WC-type RuB by ML-DFT (r2SCAN) → cohesive energy with spin-orbit coupling 6.5 eV/atom
Ba2HfSeS3 (Immm) by ML-r2SCAN+rVV10 → cohesive energy with spin-orbit coupling 5.4 eV/atom
LaBa8Sb2PC4 (I4mm, tetragonal) by ML-r2SCAN+rVV10 → cohesive energy with spin-orbit coupling 4.5 eV/atom
CrCa6O8 (Fm-3m, cubic) by ML-DFT (r2SCAN) → cohesive energy with spin-orbit coupling 5.6 eV/atom
Cu2Ni15La2 (R-3m, rhombohedral) by ML-DFT (r2SCAN) → cohesive energy with spin-orbit coupling 4.5 eV/atom
Au4InCu (C2/m) by ML-DFT (r2SCAN) → cohesive energy with spin-orbit coupling 3.5 eV/atom
Pt6Pd5Ta (Immm, orthorhombic) by ML-DFT (r2SCAN) → cohesive energy with spin-orbit coupling 5.2 eV/atom
Rh6Pt2Fe10Zr (P6mm, hexagonal) by ML-DFT (r2SCAN) → cohesive energy with spin-orbit coupling 5.2 eV/atom
Ra2Ca2Al2O (I4/mmm) by ML-r2SCAN+rVV10 → cohesive energy with spin-orbit coupling 3.6 eV/atom
BaSr2Zn3S6 (R3) by ML-r2SCAN+rVV10 → cohesive energy with spin-orbit coupling 4.1 eV/atom
Sn3RhPd5 (P6_3/mcm, hexagonal) by ML-DFT (r2SCAN) → cohesive energy with spin-orbit coupling 4.4 eV/atom
Ru6Ta5Hf (Cmmm, orthorhombic) by ML-DFT (r2SCAN) → cohesive energy with spin-orbit coupling 7.1 eV/atom
La2Au4Sn3Sb (P-4m2) by ML-DFT (r2SCAN) → cohesive energy with spin-orbit coupling 4.0 eV/atom
NaGeNbO5 (C2/c) by ML-DFT (r2SCAN) → cohesive energy with spin-orbit coupling 5.6 eV/atom
Pd2Co12Mg (I4/m, tetragonal) by ML-DFT (r2SCAN) → cohesive energy with spin-orbit coupling 4.4 eV/atom
Nb2SnTe4Pd (Cm, monoclinic) by ML-DFT (r2SCAN) → cohesive energy with spin-orbit coupling 3.9 eV/atom